ML-r2SCAN predicts that RhZrMg2 (I4/mmm, no. 139) has a rms Fermi velocity of 4.42 ×10⁵ m/s.
ML-r2SCAN+rVV10 predicts that NaCl-type terbium monotelluride has a rms Fermi velocity of 8.3 ×10⁵ m/s.
ML-r2SCAN predicts that Nb2Mn3Ru (P63/mmc) has a rms Fermi velocity of 1.41 ×10⁵ m/s.
ML-r2SCAN gives Hf3Sc2ZrN6 (C2/m, no. 12) a rms Fermi velocity of 8.7 ×10⁵ m/s.
ML-r2SCAN+rVV10 gives VZnTe6 (C2/m, no. 12) a rms Fermi velocity of 3.00 ×10⁵ m/s.
ML-r2SCAN gives Sr2MnSb3Pt19Rh3 (R32, no. 155) a rms Fermi velocity of 2.56 ×10⁵ m/s.
ML-r2SCAN gives Sc4Mg7Ca3 (C2/m, no. 12) a rms Fermi velocity of 3.05 ×10⁵ m/s.
ML-r2SCAN predicts that In4Pd2LaCa (Amm2, no. 38) has a rms Fermi velocity of 5.05 ×10⁵ m/s.
ML-r2SCAN gives TiLu2 (C2/m, no. 12) a rms Fermi velocity of 2.15 ×10⁵ m/s.
ML-r2SCAN gives Mo3W4 (I4/mmm, no. 139) a rms Fermi velocity of 8.5 ×10⁵ m/s.
ML-r2SCAN+rVV10 predicts that CuCo3Fe9Ce5Ge6 (I4mm, no. 107) has a rms Fermi velocity of 1.52 ×10⁵ m/s.
ML-r2SCAN gives Ba5InSn5Pd4 (P-43m) a rms Fermi velocity of 4.15 ×10⁵ m/s.